Machine-learning estimates, not calculations

We ran estimated r2SCAN+rVV10 on SrGd2O4 (001) (Pnma) on a SrZn2P2 (0001) (P-3m1) substrate and found that its work of separation is 0.8 J m-2. When NiTe2 (0001) (P-3m1) on a Pt3Ge2 (100) (Pnma) substrate is calculated with estimated r2SCAN+rVV10, the work of separation is 1.8 J m-2. We ran estimated r2SCAN+rVV10 on NdMg2 (111) (Fd-3m) on a Pt2Si (101) (I4/mmm) substrate and found that its work of separation is 3.2 J m-2. We ran estimated r2SCAN+rVV10 on MnIr (101) (P4/mmm) on a RhSi (100) (P213) substrate and found that its work of separation is 3.6 J m-2. When Nb (110) (Im-3m) on a SrPd2 (111) (Fd-3m) substrate is calculated with estimated r2SCAN+rVV10, the work of separation is 2.4 J m-2. When Ar (111) (Fm-3m) on a TiO2 (100) (P42/mnm) substrate is calculated with estimated r2SCAN+rVV10, the work of separation is 0.2 J m-2. When Ir3Si (110) (I4/mcm) on an AlGaAs2 (100) (P-4m2) [zincblende (110)] substrate is calculated with estimated r2SCAN+rVV10 (remark: this method failed a lab check: work of separation), the work of separation is 3.7 J m-2. When AlP (111)A (F-43m) on a C (111) (Fd-3m) substrate is calculated with estimated r2SCAN+rVV10, the work of separation is 3.2 J m-2. We ran estimated r2SCAN+rVV10 on WN (0001) (P-6m2) on a TaB2 (10-11) (P6/mmm) substrate and found that its work of separation is 4.9 J m-2. When LiPd (0001) (P-6m2) on a NbN (10-10) (P-6m2) substrate is calculated with estimated r2SCAN+rVV10, the work of separation is 2.6 J m-2. When V3S (100) (I-42m) on a Ta3B2 (110) (P4/mbm) substrate is calculated with estimated r2SCAN+rVV10, the work of separation is 4.6 J m-2. When Ir3Si (101) (I4/mcm) on a CuInSe2 (101) (I-42d) substrate is calculated with estimated r2SCAN+rVV10 (remark: this method failed a lab check: work of separation), the work of separation is 1.8 J m-2.